{"compound": "SnDySbSe₄", "space_group": "P2/m, no. 10", "method": "ML-r2SCAN+rVV10", "shear modulus [GPa]": 21}